- Zn3P2S8 [C2], S vacancy, in the growth that favours it most: ML-r²SCAN+rVV10 with HSE06 band edges (remark: further charges may be stable) defect formation energy E^f for a mid-gap Fermi level 1.54 eV
- Ca1 Pd1 S3 [C2/m], S_i, at the allowed chemical potentials that minimize its formation energy: ML-r²SCAN+rVV10 with HSE06 band edges (remark: further charges may be stable) defect formation energy E^f for a mid-gap Fermi level 1.14 eV
- As1 Ba3 In16 N14 Sb3 [C2/c], Sn_In, at the allowed chemical potentials that minimize its formation energy: ML-r²SCAN with HSE06 band edges (remark: further charges may be stable) defect formation energy E^f for a mid-gap Fermi level 0.07 eV
- Ga3O3(PO4) [R3m], Ge on Ga's site, in the growth that favours it most: ML-r²SCAN with HSE06 band edges (remark: further charges may be stable) defect formation energy E^f for a mid-gap Fermi level -0.14 eV
- AlSiP3 [Pnma], Fe on P's site, in the growth that favours it most: ML-r²SCAN with HSE06 band edges (remark: further charges may be stable) defect formation energy E^f for a mid-gap Fermi level 2.76 eV
- C2 K1 N4 Y1 [Pbcn], Ni_i, at the allowed chemical potentials that minimize its formation energy: ML-r²SCAN with HSE06 band edges (remark: further charges may be stable) defect formation energy E^f for a mid-gap Fermi level 2.60 eV
- KCaF3 [Pnma], S on F's site, in the growth that favours it most: ML-r²SCAN with HSE06 band edges (remark: further charges may be stable) defect formation energy E^f for a mid-gap Fermi level 2.55 eV
- P2 Pd3 S8 [P-3m1], C_S, at the allowed chemical potentials that minimize its formation energy: ML-r²SCAN+rVV10 with HSE06 band edges (remark: further charges may be stable) defect formation energy E^f for a mid-gap Fermi level 3.74 eV
- Ag2 Cd1 S1 Se3 Si1 [Cm], H_i, at the allowed chemical potentials that minimize its formation energy: ML-r²SCAN+rVV10 with HSE06 band edges (remark: further charges may be stable) defect formation energy E^f for a mid-gap Fermi level 1.47 eV
- C1 F1 O2 Rb1 [P2_1/c], C_F, at the allowed chemical potentials that minimize its formation energy: ML-r²SCAN with HSE06 band edges (remark: further charges may be stable) defect formation energy E^f for a mid-gap Fermi level 3.96 eV
- Xe [P2/c], B on Xe's site, in the growth that favours it most: ML-r²SCAN with HSE06 band edges (remark: further charges may be stable) defect formation energy E^f for a mid-gap Fermi level 3.37 eV
- Cu1 In1 Se2 [I-42d], H_i: an ML model of the study of a defect (r²SCAN, against HSE06's band edges) (remark: further charges may be stable) ΔH_f of the defect at E_F = E_VBM + E_g/2 in its most favorable growth limit 1.47 eV
- Ag1 Al2 Li1 Se4 [I-4], Li_Al, at the allowed chemical potentials that minimize its formation energy: ML-r²SCAN+rVV10 with HSE06 band edges (remark: further charges may be stable) defect formation energy E^f for a mid-gap Fermi level 0.88 eV
- Ga2 Ni2 O5 [P2], V_Ni, at the allowed chemical potentials that minimize its formation energy: ML-r²SCAN with HSE06 band edges (remark: further charges may be stable) defect formation energy E^f for a mid-gap Fermi level 1.87 eV
- ordered CdSe0.5S0.5 [P-4m2], Sc_Cd, at the allowed chemical potentials that minimize its formation energy: ML-r²SCAN+rVV10 with HSE06 band edges (remark: further charges may be stable) defect formation energy E^f for a mid-gap Fermi level 0.27 eV
- Na3 P11 [Pbcn], Si_P: an ML model of the study of a defect (r²SCAN, against HSE06's band edges) (remark: further charges may be stable) ΔH_f of the defect at E_F = E_VBM + E_g/2 in its most favorable growth limit 1.21 eV
- La3Cu3Bi4 [I-43d], O on Bi's site, in the growth that favours it most: ML-r²SCAN+rVV10 with HSE06 band edges (remark: further charges may be stable) defect formation energy E^f for a mid-gap Fermi level 3.86 eV
- Cd1 N2 Si1 [Pna2_1], Al_Si: an ML model of the study of a defect (r²SCAN, against HSE06's band edges) (remark: further charges may be stable) ΔH_f of the defect at E_F = E_VBM + E_g/2 in its most favorable growth limit 1.34 eV
- Hg2CdZnS4 [I-42m], Fr on Cd's site, in the growth that favours it most: ML-r²SCAN with HSE06 band edges (remark: further charges may be stable) defect formation energy E^f for a mid-gap Fermi level 2.06 eV
- Cu1 O3 Th1 [C2/m], O_i, at the allowed chemical potentials that minimize its formation energy: ML-r²SCAN with HSE06 band edges (remark: further charges may be stable) defect formation energy E^f for a mid-gap Fermi level 1.09 eV
- Se4 Sr1 Zn3 [P-43m], Mn_Zn, at the allowed chemical potentials that minimize its formation energy: ML-r²SCAN with HSE06 band edges (remark: further charges may be stable) defect formation energy E^f for a mid-gap Fermi level -0.21 eV
- Ag1 Ge1 O5 V1 [C2/c], Vac_Ge, at the allowed chemical potentials that minimize its formation energy: ML-r²SCAN with HSE06 band edges (remark: further charges may be stable) defect formation energy E^f for a mid-gap Fermi level 3.78 eV
- As1 In1 S1 Zn1 [R3m], V_S, at the allowed chemical potentials that minimize its formation energy: ML-r²SCAN+rVV10 with HSE06 band edges (remark: further charges may be stable) defect formation energy E^f for a mid-gap Fermi level 1.46 eV
- Ba3 Cu2 Ge2 Li4 S12 Si1 [C2], C_S: an ML model of the study of a defect (r²SCAN, against HSE06's band edges) (remark: further charges may be stable) ΔH_f of the defect at E_F = E_VBM + E_g/2 in its most favorable growth limit 4.05 eV